Properties predicted by machine learning for possibly hypothetical materials (not simulated directly).

AuIrNi8CoLi (Cm, no. 8); ML-DFT (r2SCAN); percentage of solar radiation absorbed by an opaque slab 30 %
Mo3Pd (P-4m2); ML-DFT (r2SCAN); vibrational free energy at 200 K 13 meV/atom
Rb2Ba2PoI2Br8 (I4/m); ML-r2SCAN+rVV10; mh* (ab plane) 4 m_0
chromium nickel antimonide (CrNi9Sb2) (P4/mmm, no. 123); ML-DFT (r2SCAN); largest sphere-integrated spin magnetisation 2.6 μ_B
WNiCa2SeF8 (P4_2/mnm, no. 136); ML-r2SCAN+U; mean sound velocity vm 2.7 km/s
Y8C3LaS3 (R-3m); ML-DFT (r2SCAN); interband part of Im ε(ω) at a photon energy of 5 eV 5.8
tin iron sulfide (SnFeS4) (I4_1md, no. 109), at a temperature of 300 K; ML-r2SCAN+U; median group velocity vg of the heat carriers 3.0 km/s
manganese tungsten carbide (MnWC2) (Pnma, no. 62); ML-DFT (r2SCAN); estimated band gap in the presence of spin-orbit coupling 0.0 eV
Tc5IrPd2 (I4/mmm); ML-DFT (r2SCAN); interband part of Im ε(ω) at a photon energy of 1 eV 79
niobium cobalt oxide (NbCo4O8) (C2/m, no. 12); ML-r2SCAN+U; vibrational free energy at 298 K 62 meV/atom
cobalt disilicide (111)/pentatitanium trisilicide (10-10); ML-r2SCAN+rVV10; Φ(CoSi2) − Φ(Ti5Si3) 1.5 eV
CH3Cl3Se (P2_1/c, no. 14); ML-r2SCAN+rVV10 shifted to the HSE06 gap; Vd 22